| crystal | symmetry | theory | g(E$_F$) [per eV per atom] |
|---|---|---|---|
| AcTe$_2$S | Cmcm, no. 63 | ML-r2SCAN | 0.16 |
| AgNi$_3$Sc$_2$Y | R3m, no. 160 | ML-r2SCAN | 0.64 |
| La$_3$Gd$_9$ZnSi$_9$Ni$_{18}$ | Cm, no. 8 | ML-r2SCAN | 0.53 |
| RhPt$_3$Ru$_8$Ni$_8$ | C2/m, no. 12 | ML-r2SCAN | 1.0 |
| ZrRhSn | Pnma | ML-r2SCAN | 0.57 |
| AlBCd$_2$ | R3, no. 146 | ML-r2SCAN | 0.23 |
| SnTiPt$_2$ | P4/mmm, no. 123 | ML-r2SCAN | 0.50 |
| NiRh2Sb3 | P21/m | ML-r2SCAN+rVV10 | 0.45 |
| AuCoTa$_4$ | P4/mcc, no. 124 | ML-r2SCAN | 0.9 |
| AsCo3Pt2 | P4/mmm | ML-r2SCAN | 0.57 |
| Ta$_2$NiZr$_2$ | C2/m, no. 12 | ML-r2SCAN | 1.0 |
| Ru$_5$AuZr$_6$ | Immm, no. 71 | ML-r2SCAN | 0.54 |
| Be$_6$Ni$_3$Er$_2$ | Cmmm, no. 65 | ML-r2SCAN | 0.47 |
| PtPd$_3$B | Imma, no. 74 | ML-r2SCAN | 0.37 |
| Nb$_2$SrBa$_3$O$_6$ | P-3m1, no. 164 | ML-r2SCAN | 0.23 |
| PtLa$_2$Ba | Cmc2$_1$, no. 36 | ML-r2SCAN | 1.0 |
| Hf3AuPBi | P-3m1 | ML-r2SCAN | 0.48 |
| In$_3$ZnSc$_5$ | P6$_3$/mcm, no. 193 | ML-r2SCAN | 0.71 |
| InPt$_4$Y$_5$ | F222, no. 22 | ML-r2SCAN | 0.61 |
| Ge$_2$Co$_3$Ir$_3$ | Pmmm, no. 47 | ML-r2SCAN | 0.49 |
| Sc2Ta2Zn5AgMo2 | P4mm | ML-r2SCAN | 0.49 |
| RuBa$_6$Po$_2$ | Fm-3m, no. 225 | ML-r2SCAN+rVV10 | 0.62 |
| GaSc$_3$C | P-3m1, no. 164 | ML-r2SCAN | 0.10 |
| In$_2$Zn$_5$Mg | Amm2, no. 38 | ML-r2SCAN | 0.31 |